Surrogate-model predictions

The S(O)–Fe(Hf) pair in baddeleyite-type hafnia was studied in ML-estimated HSE06, where its binding energy (energy released on pairing) for Fe(Hf)^{×} + S(O)^{••} → (Fe(Hf)-S(O))^{••} equals 2.41 eV.

Within surrogate r2SCAN, vacancy-assisted diffusion of substitutional nitrogen on carbon sites in silicon carbide (P6_3mc) (4H, +3 charge state) is found to have a migration barrier of 4.47 eV.

Within ML-estimated HSE06, the Co(i)–Zr(O) pair in HZO (Pc) (ordered alloy) is found to have a binding energy (energy released on pairing) for Fermi energy at the conduction band edge of 0.94 eV.

The N(O)–Ga(Al) pair in α-aluminum oxide was studied in estimated HSE06 (remark: shallow levels aren't counted), where its transition level ε(+/0) measured from the VBM equals 1.34 eV.

The O(i)–Be(Ga) pair in β-gallium(III) oxide (C2/m) was studied in ML-HSE06, where its binding energy (energy released on pairing) for Be(Ga)′ + O(i)′′ → (Be(Ga)-O(i))′′′ equals -0.6 eV.

Fe on Si's site next to Sc on Si's site in α-quartz SiO2 (P3221) was studied in estimated HSE06, where its binding energy (energy released on pairing) for Fe(Si)^{×} + Sc(Si)′ → (Fe(Si)-Sc(Si))′ equals 0.42 eV.

The Co(i)–As(Zr) pair in monoclinic zirconium dioxide (P2_1/c) was studied in ML-predicted HSE06 (remark: shallow levels aren't counted), where its transition level ε(0/-) measured from the VBM equals 4.06 eV.

The In(Al)–Hf(Al) pair in aluminum nitride was studied in ML-HSE06, where its binding energy (energy released on pairing) for neutral defects equals 0.14 eV.